compound; space group; functional; remark; result
AgBa9Ir4O24; I4/m; ML-r2SCAN; -; C33 160 GPa
Pd (001) on TeO2 (100); -; ML-r2SCAN+rVV10; this method failed a lab check; work of adhesion (capped at twice the metal surface energy) 0.94 J/m^2